Estimated by a model fitted to DFT

## Bi(0001) on La2SiO5(100) (X1 oxyorthosilicate structure)
surrogate r2SCAN+rVV10 results
remark: this method failed a lab check: a work of adhesion's change between two substrates
work of interfacial separation per unit area: 0.43 J/m2

## film of antimony (0001) on lead fluoride (110) (fluorite type)
surrogate r2SCAN+rVV10 results
remark: this method failed a lab check: a work of adhesion's change between two substrates
work of interfacial separation per unit area: 0.23 J/m2

## film of nickel (001) on C-terminated ditungsten carbide (110) (ζ-Fe2N type)
surrogate r2SCAN+rVV10 results
remark: this method has passed no lab check, and failed one on pairs that react
work of interfacial separation per unit area: 3.78 J/m2

## film of hexagonal Zr5Si3 (0001) on 1T-PtTe2 (0001)
surrogate r2SCAN+rVV10 results
interface separation energy: 2.09 J/m2